Surrogate-model predictions

Task: estimate the estimated HSE06 hybrid DFT result for the Pd-Se pair (Pd_{Si}–Se_{Si}) in Si.
Answer: binding energy for (Pd_{Si}-Se_{Si})× from Pd_{Si}′ + Se_{Si}• (> 0 is attractive) 1.48 eV

Task: estimate the ML-predicted HSE06 hybrid DFT result for the I-Al pair (I_{O}–Alᵢ) in corundum (Al₂O₃).
Answer: binding energy for (I_{O}-Alᵢ)•••• from I_{O}• + Alᵢ••• (> 0 is attractive) -0.73 eV

Q: What does ML-HSE06 hybrid DFT give for the P-N pair (P_{Hf}–Nᵢ) in m-HfO₂?
A: The binding energy for (P_{Hf}-Nᵢ)•• from P_{Hf}• + Nᵢ• (> 0 is attractive) is 1.25 eV.

Q: What does ML-estimated HSE06 hybrid DFT give for the Sn-Mn pair (Sn_{In}–Mnᵢ) in monoclinic InGaZnO₄ (P2/m) (an ordered alloy)?
A: The binding energy for E_F at the CBM (> 0 is attractive) is -0.03 eV.

Task: estimate the ML-estimated HSE06 hybrid DFT result for Cu on Ga's site next to interstitial O in β-Ga2O3 (C2/m) (remark: shallow levels aren't counted).
Answer: (0/-) CTL above the VBM 2.21 eV

Task: estimate the ML-predicted HSE06 hybrid DFT result for As on C's site next to O on C's site in 3C-SiC (F-43m).
Answer: binding energy for (As_{C}-O_{C})••• from As_{C}• + O_{C}•• (> 0 is attractive) -0.8 eV

Q: What does ML-predicted HSE06 hybrid DFT give for the Cl-Sb pair (Cl_{O}–Sb_{Zr}) in monoclinic ZrO₂ (P2₁/c)?
A: The binding energy for neutral defects (> 0 is attractive) is 2.17 eV.

Q: What does surrogate HSE06 hybrid DFT give for the H-K pair (Hᵢ–Kᵢ) in rutile GeO₂?
A: The binding energy for E_F at the CBM (> 0 is attractive) is 0.04 eV.